Machine-learning estimates for real and hypothetical materials (not calculations).

ZrSc8Ti8O10 (Cmcm) | ML-DFT (r2SCAN) | predicted band-gap energy 0.00 eV
amorphous Se57Sb43 | ML-r2SCAN+D3 (remark: a learned potential made the glass) | predicted electronic gap not counting tail states 1.38 eV
Hf2Zr4In3C3 (C2/c) | ML-DFT (r2SCAN) | predicted band-gap energy 0.00 eV
amorphous Si0.81N0.19 (2.238 g/cc) | ML-r2SCAN+rVV10 (remark: a learned potential made the glass) | ΔE_f -0.07 eV atom⁻¹
TeS3 (Pnma) | ML-DFT (r2SCAN) | compression modulus 10.1 GPa
cubic YAG(110) covered by cubic YPt3(110) | ML-r2SCAN+rVV10 with HSE06 band edges (remark: this method failed a lab check) | Schottky barrier height for electrons 2.45 eV
Nd3HoO6 (Cmc2_1) | ML-r2SCAN and HSE06 | static dielectric constant 15.2
Au(SO4)F (C2/c) | ML-hybrid DFT (HSE06) | ε_∞ 3.18
HfZrBeCdO6 (Pnma), zirconium antisite on the cadmium site, under the most favorable growth conditions for the defect | ML-r2SCAN with HSE06 band edges (remark: further charges may be stable) | midgap formation energy -0.90 eV
SrTi2O4 (Cmcm), strontium vacancy hopping, ion charge: 2, path: the easiest | ML-r2SCAN+U on a learned potential's paths | E_m 1.89 eV
RhS2Ga2 (I4/mmm) | ML-DFT (r2SCAN) | plasma energy 3.99 eV
BaSi(PO4)2 (C2/m) | ML-DFT (r2SCAN) | electronic dielectric permittivity ε_el (r2SCAN meta-GGA) 2.74
Zn2HfO4(101) slab (Imma), from the bulk band edges | ML-hybrid DFT (HSE06) | valence band maximum below the vacuum level 5.76 eV
tin diselenide monolayer/tungsten disilicide (110) interface | ML-r2SCAN+rVV10 | unrelaxed work of adhesion 2.58 J/m^2
Hf10Ga6C (P-31m), single Ga ↔ Hf site swap, charge: 0 | ML-DFT (r2SCAN) | swap energy ΔE_swap for two nearby atoms 2.72 eV
wadeite-type K2Si4O9(10-10) slab | ML-DFT (r2SCAN) | valence band maximum below the vacuum level 5.72 eV